ML-r²SCAN+rVV10 gives the (331) surface of Ac2MgRuO6 [Fm-3m] an ionization potential of 3.65 eV. ML-r2SCAN gives the (010) surface plane of Sc₄P₂O₉ [Pbam] an ionization potential of 5.90 eV. ML-r2SCAN predicts that the (100) surface of Mg3CrN4 [P21/m] has an ionization potential of 4.52 eV. ML-r²SCAN+rVV10 predicts that the (10-12) surface of NaBeAs [P63/mmc] has an ionization potential of 4.35 eV. ML-r²SCAN+rVV10 predicts that the (010) surface of CsNa4Br5 [C2/m] has an ionization potential of 6.21 eV. ML-r2SCAN gives the (101) surface plane of ZnBa₂O₃ [Imm2] an ionization potential of 3.13 eV. ML-r2SCAN gives the (21-30) surface of Li3Fe2N3 [P63mc] an ionization potential of 2.97 eV. ML-r2SCAN predicts that the (110) surface of FrBe2F5 [C2] has an ionization potential of 8.42 eV. ML-r²SCAN+rVV10 predicts that the (101) surface plane of CuTl₃S₂ [Pnma] has an ionization potential of 3.64 eV. ML-r2SCAN predicts that the (210) surface plane of Si₄Ag₈Se₃S₉ [Pna2₁] has an ionization potential of 5.69 eV. ML-r²SCAN+U+rVV10 gives the (201̄) surface plane of C₁₃H₂₃BrO [P2₁] an ionization potential of 5.26 eV. ML-r2SCAN gives the (010) surface plane of BeLi₂H₄ [Cmcm] an ionization potential of 6.23 eV. ML-r2SCAN gives the (100) surface of Sr2Ag9Te15NO50 [Pma2] an ionization potential of 5.95 eV. ML-r²SCAN+rVV10 predicts that the (001) surface of Sr2MnO3 [Immm] has an ionization potential of 2.53 eV. ML-r²SCAN+rVV10 gives the (110) surface plane of La₃BSe₆ [Cmc2₁] an ionization potential of 5.01 eV. ML-r2SCAN predicts that the (100) surface plane of Pb₂SbAl₃S₈ [C2/m] has an ionization potential of 5.33 eV.